Estimates for ideal, clean interfaces

surrogate r2SCAN+rVV10 predicts that Li(110) [Im-3m]/Ba2OTe(001) [P4/nmm] (remark: this method failed a lab check: work of separation) has a work of separation of 0.4 J/m².

surrogate r2SCAN+rVV10 gives Pm-3m ZrRh3(100) on P42/mnm MoO2(100) a work of separation of 2.6 J/m².

surrogate r2SCAN+rVV10 predicts that BaGeF6(01-12) [R-3m]/HfO2(110) [Pca21] has a work of separation of 1.7 J/m².

surrogate r2SCAN+rVV10 gives Ti2O(0001) [P-3m1]/Cu2HgSiTe4(001) [I-42m] (remark: this method failed a lab check: work of separation) a work of separation of 2.7 J/m².

surrogate r2SCAN+rVV10 predicts that Mo5Si3(100) [I4/mcm]/PbF4(001) [I4/mmm] (remark: this method failed a lab check: work of separation) has a work of separation of 5.2 J/m².

surrogate r2SCAN+rVV10 predicts that Ga(111) [Cmce]/MgAu(100) [Pm-3m] has a work of separation of 1.8 J/m².

surrogate r2SCAN+rVV10 predicts that ZrSi(111) [Cmcm]/FeB(110) [Pnma] has a work of separation of 3.1 J/m².

surrogate r2SCAN+rVV10 gives Os(0001) on Ga-ended Ti2GaC(0001) (211 MAX structure) (remark: this method has passed no lab check, and failed one on pairs that react) a work of separation of 4.2 J/m².

surrogate r2SCAN+rVV10 gives YSi(010) [Cmcm]/FeGa3(111) [P42/mnm] (remark: this method failed a lab check: work of separation) a work of separation of 2.1 J/m².

surrogate r2SCAN+rVV10 gives Sr2Nb5O9(001) [P4/mmm]/InSe(0001) [P-6m2] (remark: this method failed a lab check: work of separation) a work of separation of 0.9 J/m².

surrogate r2SCAN+rVV10 gives Te(10-10) [P3121]/SnSe(100) [Pnma] a work of separation of 0.3 J/m².

surrogate r2SCAN+rVV10 predicts that CrO2(101) [P42/mnm]/MgTiO3(0001) [R-3] (remark: this method failed a lab check: work of separation) has a work of separation of 1.2 J/m².

surrogate r2SCAN+rVV10 gives AlB2(0001) [P6/mmm]/TaN(10-11) [P-6m2] a work of separation of 4.5 J/m².

surrogate r2SCAN+rVV10 gives Cmcm YGe(111) on I4/mcm CuAl2(101) a work of separation of 2.1 J/m².

surrogate r2SCAN+rVV10 gives Pm-3m ErMg(111) on R-3c Al2O3(01-12) (remark: this method failed a lab check: work of separation) a work of separation of 2 J/m².

surrogate r2SCAN+rVV10 predicts that GaSb(110) [F-43m]/OsSb2(010) [Pnnm] has a work of separation of 1.4 J/m².

surrogate r2SCAN+rVV10 gives ScPt(110) [Pm-3m]/AlF3(01-12) [R-3c] (remark: this method failed a lab check: work of separation) a work of separation of 0.8 J/m².

surrogate r2SCAN+rVV10 predicts that SrSnO3(001) (orthorhombic perovskite structure) with a Cu(111) overlayer (remark: this method failed a lab check: a work of adhesion's change between two substrates) has a work of separation of 1.6 J/m².

surrogate r2SCAN+rVV10 gives MoSi2(101) [I4/mmm]/Ni3N(10-11) [P6322] a work of separation of 5.3 J/m².

surrogate r2SCAN+rVV10 predicts that Pm-3n Mo3Ga(111) on P6/mmm ThNi2(0001) has a work of separation of 5.2 J/m².

surrogate r2SCAN+rVV10 predicts that BaAg2(112) [Imma]/Ni3N(10-11) [P6322] has a work of separation of 2.8 J/m².

surrogate r2SCAN+rVV10 predicts that P63/mmc Co(0001) on Pmn21 AgCd2GaS4(100) (remark: this method failed a lab check: work of separation) has a work of separation of 1.9 J/m².

surrogate r2SCAN+rVV10 gives NaHF2(01-12) [R-3m]/SiO2(001) [I-42d] a work of separation of 1.9 J/m².

surrogate r2SCAN+rVV10 gives R-3m BaGeF6(01-12) on Fm-3m Rb2SnCl6(110) a work of separation of 0.3 J/m².